Pa-3 SrN2O6(100) on Imma Zn2SnO4(001) [spinel (100)] was studied in ML-r2SCAN+rVV10 with HSE06 band edges, where its valence-band edge of SrN2O6 above that of Zn2SnO4 equals -2.13 eV.

Within ML-r2SCAN+rVV10 with HSE06 band edges, the InGaAs2(112) [zincblende (110)]/BiI3(0001) heterojunction is found to have a valence-band edge of InGaAs2 above that of BiI3 of 1.82 eV.

Within ML-r2SCAN+rVV10 with HSE06 band edges, I41/a CaWO4(001) on P-3m1 CaMg2Sb2(10-11) is found to have a valence-band edge of CaWO4 above that of CaMg2Sb2 of -5.04 eV.

Within ML-r2SCAN+rVV10 with HSE06 band edges, the NaBr(100)/RbYS2(0001) heterojunction is found to have a valence-band edge of NaBr above that of RbYS2 of -4.22 eV.

Within ML-r2SCAN+rVV10 with HSE06 band edges, the AgInSe2(110)/GaP(110) heterojunction is found to have a valence-band edge of AgInSe2 above that of GaP of -0.10 eV.

the 4H SiC(0001)B/WSe2(0001) heterojunction was studied in ML-r2SCAN+rVV10 with HSE06 band edges, where its valence-band edge of SiC above that of WSe2 equals -0.15 eV.

the InVO4(010)/TbVO4(100) heterojunction was studied in ML-r2SCAN+rVV10 with HSE06 band edges (remark: 4f levels left out), where its valence-band edge of InVO4 above that of TbVO4 equals -0.45 eV.

Within ML-r2SCAN+rVV10 with HSE06 band edges, the SrNb2O6(010)/PtS2(0001) heterojunction is found to have a valence-band edge of SrNb2O6 above that of PtS2 of -1.73 eV.

Within ML-r2SCAN+rVV10 with HSE06 band edges, the KBr(100)/SrHCl(001) heterojunction is found to have a valence-band edge of KBr above that of SrHCl of -0.39 eV.

the BaMg2Sb2(0001)/tetragonal ZrO2(001) heterojunction was studied in ML-r2SCAN+rVV10 with HSE06 band edges, where its valence-band edge of BaMg2Sb2 above that of ZrO2 equals 4.64 eV.

the SnS2(0001)/Na2PtO2(011) heterojunction, fit 2 was studied in ML-r2SCAN+rVV10 with HSE06 band edges, where its valence-band edge of SnS2 above that of Na2PtO2 equals -1.28 eV.

the Ba3In2O6(001)/CdTe(100) heterojunction was studied in ML-r2SCAN+rVV10 with HSE06 band edges, where its valence-band edge of Ba3In2O6 above that of CdTe equals -1.44 eV.

the MoSe2(0001)/Rb2Se3(010) heterojunction was studied in ML-r2SCAN+rVV10 with HSE06 band edges, where its valence-band edge of MoSe2 above that of Rb2Se3 equals -0.46 eV.

the SrTiO3(100)/BaNb2O6(010) heterojunction was studied in ML-r2SCAN+rVV10 with HSE06 band edges, where its valence-band edge of SrTiO3 above that of BaNb2O6 equals 0.85 eV.

Within ML-r2SCAN+rVV10 with HSE06 band edges, the Rb3AuO(110)/Ca2Sn(101) heterojunction is found to have a valence-band edge of Rb3AuO above that of Ca2Sn of -1.74 eV.

Within ML-r2SCAN+rVV10 with HSE06 band edges, the BaTe3(001)/ScAlN2(010) [wurtzite (10-10)] heterojunction is found to have a valence-band edge of BaTe3 above that of ScAlN2 of 0.67 eV.

Within ML-r2SCAN+rVV10 with HSE06 band edges, the GaP(110)/hexagonal MoP2(0001) heterojunction is found to have a valence-band edge of GaP above that of MoP2 of -0.50 eV.

the MgO(100)/NaYS2(10-14) heterojunction was studied in ML-r2SCAN+rVV10 with HSE06 band edges, where its valence-band edge of MgO above that of NaYS2 equals -1.29 eV.

the MgSiAs2(101)/Ba2ZnN2(001) heterojunction was studied in ML-r2SCAN+rVV10 with HSE06 band edges, where its valence-band edge of MgSiAs2 above that of Ba2ZnN2 equals -0.54 eV.

Within ML-r2SCAN+rVV10 with HSE06 band edges, the In4Sn3O12(001)/Y2Si2O7(110) heterojunction is found to have a valence-band edge of In4Sn3O12 above that of Y2Si2O7 of 0.00 eV.

Within ML-r2SCAN+rVV10 with HSE06 band edges, the BaAl2O4(0001)/Si(100) heterojunction is found to have a valence-band edge of BaAl2O4 above that of Si of -3.80 eV.

the monoclinic Ga2O3(100)/CdBr2(0001) [4H polytype] heterojunction was studied in ML-r2SCAN+rVV10 with HSE06 band edges, where its valence-band edge of Ga2O3 above that of CdBr2 equals -0.12 eV.

Within ML-r2SCAN+rVV10 with HSE06 band edges, the SrGd2O4(100)/InP(110) heterojunction (remark: 4f levels left out) is found to have a valence-band edge of SrGd2O4 above that of InP of -1.20 eV.

the GeSb2Te4(0001)/SrCO3(001) heterojunction was studied in ML-r2SCAN+rVV10 with HSE06 band edges, where its valence-band edge of GeSb2Te4 above that of SrCO3 equals 1.54 eV.